# Neural-network predictions for known or invented materials (not first-principles results)

[ML-r2SCAN+rVV10 and HSE06] CaICl in P2₁2₁2₁: high-frequency relative permittivity = 3.26
[an ML model of the study of adsorption in HSE06 (starting from r2SCAN+rVV10's structures)] RbHoSe2 in R-3m, (10-14) surface: HSE06 adsorption energy of CO = -0.40 eV
[ML-HSEsol] Be₄CdS₅ in I-4 (remark: without LO-TO splitting): top zone-centre optical mode = 623 cm^-1
[ML-r2SCAN+rVV10] MgCuSb in F-43m: estimated band gap = 0.00 eV
[ML-r2SCAN on a learned potential's paths] Zr₃SbO₈ in P1, O diffusion via vacancies, ion charge: -2, path: the easiest: migration energy barrier = 0.78 eV
[ML-r2SCAN] Zr3Os on amorphous Al2O3 (remark: a learned potential made the glass): work of separation W_sep without relaxation = 3.34 J/m^2
[ML-r2SCAN and r2SCAN+rVV10] C₇H₅N₃OS in P2₁/c: high-frequency relative permittivity = 3.29
[ML-r2SCAN+rVV10] C₆H₈N₂O₂S₂ in P2₁/c: conduction-band effective mass = 3.9 m_0
[ML-r2SCAN+rVV10] C₆H₄O₄N₂·H₂O in P-1: bulk modulus B = 20.3 GPa
[ML-HSE06] Tl₄Ba₅O₁₁(110) slab in Pmn2₁, from the bulk band edges: ionization potential = 4.70 eV
[ML-r2SCAN] NiZnBa₆Sb₄O₁₈ in C2/m: modulus of elasticity in shear = 66 GPa
[ML-r2SCAN] Cu₂Y₃B₂N₃ in I4/mmm, B–Cu exchange defect, charge: 0: site-exchange energy for two neighboring atoms = 2.49 eV